Rough figures, taken from calculations and perturbed at random

| Crystal | Symmetry | System | Theory | Remark | Result |
|---|---|---|---|---|---|
| fluorite CaF2 | - | In_int carrying total charge +3 | approximate HSE06 | r2SCAN's barrier changed by -0.52 eV from the smaller supercell to the larger, so it may not be converged in the cell's size; In r2SCAN a form with the displaced host atom further from the guest, or the host further rearranged, lies up to 0.4 eV below the lowest compact form; The lowest form's or the saddle's largest moves, in the smaller cell and then in HSE06, add up to over 0.8 Å, so HSE06's value is less sure | kinetic barrier to long-range diffusion (in all three dimensions) 1.95 eV |
| α-quartz SiO2 | - | Ga on Si's site next to Ge on Si's site | approximate HSE06 | - | transition level above valence band (0/-1) 1.58 eV |
| beta-Ga2O3 | - | vacancy on the O sublattice and a single C atom replacing O side by side | approximate HSE06 | the host may rearrange around C_O–v_O(+4) | +4/+2 charge-state transition energy above the VBM 1.57 eV |
| wurtzite GaN | P63mc | Ca_Ga substitutional defect as a nearest neighbour of an empty Ga lattice site | approximate HSE06 | Ca_Ga–v_Ga(-4) may not be converged; Ca_Ga–v_Ga can rearrange into a lower defect | distance of the -3/-4 level below the conduction band 0.22 eV |
| 4H-SiC | P63mc | S replacing a C atom paired with a vacant C site | approximate HSE06 | S_C–v_C(+4) may not be converged | complex binding energy, S_C(+2) + v_C(+2) → S_C–v_C(+4) -1.32 eV |
| TiO2 | P42/mnm | migration of interstitial Fe, rutile, charge +3, unpaired electrons: 3 | approximate r2SCAN | The test that the top is a first-order saddle didn't settle; If the spin changes on the way, to 5 unpaired electrons, the barrier in r2SCAN could be as low as 0.20 eV; In HSE06 the form with 5 unpaired electrons is 0.30 eV lower, and its own barrier is 0.24 eV | migration barrier (along [0 0 1]) 0.9 eV |
| wurtzite AlN | - | C on the N sublattice next to S occupying one N site | approximate HSE06 | - | ε(+2/+1) above the valence band maximum 0.35 eV |
| hexagonal La2O3 | - | interstitial H next to interstitial O | approximate HSE06 | the host may rearrange around H_i–O_i(-3); H_i–O_i(-3) may not be converged | -1/-3 level, VBM-referenced 3.47 eV |